Surrogate-model predictions

| formula | functional | remark | work of separation W_sep [J/m²] |
|---|---|---|---|
| β-BaO2H2(001) deposited on hexagonal PrBr3(10-10) | estimated r²SCAN+rVV10 | - | 0.41 |
| tetragonal YSi2(103) deposited on B2 TbMg(100) | estimated r²SCAN+rVV10 | - | 2.57 |
| orthorhombic Pd7Se4(010) deposited on oP10-CrB4(001) | estimated r²SCAN+rVV10 | - | 3.06 |
| orthorhombic Ni2Ge(100) deposited on trigonal GeO2(10-11) | estimated r²SCAN+rVV10 | this method failed a lab check: work of separation | 1.53 |
| P-6m2 TaN(10-10) on P63mc KSnAs(10-10) | estimated r²SCAN+rVV10 | this method failed a lab check: work of separation | 1 |
| TaN(10-10) (P-6m2) deposited on orthorhombic LaRh(010) | estimated r²SCAN+rVV10 | - | 1.96 |
| orthorhombic BaPd(010) deposited on cubic YbHg(100) | estimated r²SCAN+rVV10 | - | 1.4 |
| fcc Pd(110) deposited on fcc Au(110) | estimated r²SCAN+rVV10 | - | 3.01 |
| Al-terminated Ti2AlC(0001) with a CuZn(110) overlayer | estimated r²SCAN+rVV10 | this method has passed no lab check, and failed one on pairs that react | 2.7 |
| cubic Mo3Ge(100) deposited on trigonal La2O2S(0001) | estimated r²SCAN+rVV10 | this method failed a lab check: work of separation | 1.45 |
| hexagonal Ru(0001) deposited on CaFe2O4-type SrY2O4(100) | estimated r²SCAN+rVV10 | this method failed a lab check: work of separation | 0.93 |
| C15 YPt2(111) deposited on D022 NbGa3(101) | estimated r²SCAN+rVV10 | - | 3.28 |
| L12 ScRh3(110) deposited on bcc K(100) | estimated r²SCAN+rVV10 | - | 1.36 |
| CaCu5-type YCo5(10-10) deposited on orthorhombic BaPd(010) | estimated r²SCAN+rVV10 | - | 2.22 |
| rock-salt ThSe(100) deposited on fcc Ni(111) | estimated r²SCAN+rVV10 | - | 2.97 |
| tetragonal La2O2Te(103) deposited on tetragonal BaTiO3(210) | estimated r²SCAN+rVV10 | - | 1.63 |